compound; theory; remark; result
GaAs₀.₅Sb₀.₅–Ge heterointerface, pseudomorphic on Si(001); ML-HSE06 + SOC; this method failed a lab check; VBO (GaAs₀.₅Sb₀.₅ − Ge) 0.0 eV
Al₀.₁₂₅Ga₀.₈₇₅As₀.₅₆₂₅Sb₀.₄₃₇₅–InAs₀.₅₆₂₅P₀.₄₃₇₅ heterointerface, pseudomorphic on InP(001); ML-HSE06 + SOC; this method failed a lab check; VBO (Al₀.₁₂₅Ga₀.₈₇₅As₀.₅₆₂₅Sb₀.₄₃₇₅ − InAs₀.₅₆₂₅P₀.₄₃₇₅) 0.4 eV
Hg₀.₁₂₅Zn₀.₈₁₂₅Mg₀.₀₆₂₅Se–In₀.₅Al₀.₁₂₅Ga₀.₃₇₅As₀.₆₈₇₅P₀.₃₁₂₅ heterointerface, pseudomorphic on GaAs(001); ML-HSE06 + SOC; this method failed a lab check; VBO (Hg₀.₁₂₅Zn₀.₈₁₂₅Mg₀.₀₆₂₅Se − In₀.₅Al₀.₁₂₅Ga₀.₃₇₅As₀.₆₈₇₅P₀.₃₁₂₅) -0.7 eV
Al₀.₅Ga₀.₅As₀.₅Sb₀.₅–InAs₀.₂₅P₀.₇₅ heterointerface, pseudomorphic on InP(110); ML-HSE06 + SOC; this method failed a lab check; VBO (Al₀.₅Ga₀.₅As₀.₅Sb₀.₅ − InAs₀.₂₅P₀.₇₅) 0.4 eV